Estimates, from a fitted model

Columns: ML-estimated fundamental band gap [eV]; ML-estimated Debye temperature θ_D [K]; ML-estimated atomic volume Ω [Å^3]; ML-estimated rigidity [GPa]
Cu2EuSnTe4 = 0.92 170 29 17.3
Ba₂CaO₆Se = 3.79 450 14.0 71
K3Bi2Cl9 = 3.07 170 30 7.8
Er1.84Bi0.16Te5O13 = 3.45 280 15.1 30.8
Cu₁₂P₄S₁₃ = 2.24 240 17.6 17.7
ZrTl1.94Cs0.06PbS4 [C2/c] = 1.48 180 26 19.4
Ca₀.₄Y₀.₀₃₈F₂.₆ = 3.28 230 15.5 7.8
Ge₆PbTe₁₀ = 0.62 160 31 12.1
BaCs₂Ge₃Se₈ = 2.28 150 32 9.4
Bi₂Te₀.₅Se₂.₅ = 0.28 180 29 20.1
In₀.₁Al₀.₉As₀.₉₈P₀.₀₂ = 2.18 370 23 40.1
Ba₂Se₂SnTe₂ = 1.26 160 35 13.8
Cs₂I₆Se = 1.30 100 43 5.7
Gd2Ga6CoS13 = 2.36 290 21 26.0
Sr₁.₄₅Eu₀.₅₅Se₄Ge = 2.01 200 28 18.2
Mo₀.₉W₀.₁S₂ = 1.94 300 17.7 40.1
Sb₀.₂₅Bi₀.₇₅SI = 1.62 140 30 12.0
C₄H₇NS₂IO = 2.92 210 13.3 5.2
Cu₀.₆₇₅Ga₀.₆₂Ge₀.₃₅₇₇Sn₀.₀₀₇₃S₂ = 2.24 320 19.7 30.5
Tl1.5Na0.5MnGe2Se6 [I4/mcm] = 1.74 160 27 11.7
Cu₂.₁Zn₀.₉₇₉₂Ba₀.₀₄₀₈Ge₀.₇₇As₀.₂Se₄ = 1.43 250 22 25.7
Tl₁.₈₂Cs₀.₁₈SeBr₆ = 2.08 120 32 7.8
EuYO3 = 3.92 420 14.5 68
C₃Li₃MnSr = 1.08 430 13.4 37.0